Predictions of a model fitted to DFT for known or invented materials (not simulated directly)

* amorphous Sb15Ge18Se57Te10: an ML model of a learned potential density 4.6 g/cm^3
* CaGe(BO3)2 [R-3]: ML-r2SCAN meta-GGA electronic contribution to the dielectric constant from r2SCAN 3.1
* cubic PaGe$_3$ [Pm$\bar{3}$m]: ML-r2SCAN+rVV10, quasi-harmonic to first order r²SCAN orientation-averaged coefficient of linear thermal expansion at 300 K 14 ppm/°C
* hexagonal Hf$_2$Si(21$\bar{3}$0) surface [P$\bar{6}$2m]: ML-r2SCAN meta-GGA work function Φ 3.7 eV
* interface of In$_{0.8125}$Ga$_{0.1875}$As$_{0.875}$P$_{0.125}$ with In$_{0.3125}$Ga$_{0.6875}$As$_{0.5625}$P$_{0.4375}$, (001) orientation, at the in-plane lattice constant of InP: ML-HSE06+SOC (remark: this method failed a lab check) VBM of the first layer relative to the second layer 0.0 eV
* orthorhombic TiTaN$_3$(100) surface [Pnma]: ML-r2SCAN meta-GGA specific surface energy 1.1 J/m²
* amorphous zinc silicon oxide (Zn$_{0.57}$Si$_{0.43}$O$_{1.43}$): ML-r2SCAN+rVV10 (remark: a learned potential made the glass) density 3.9 g/cm^3
* tetragonal Os$_3$As$_2$O$_9$ [P4bm]: ML-r2SCAN+U+rVV10 conduction-band effective mass 2.1 m₀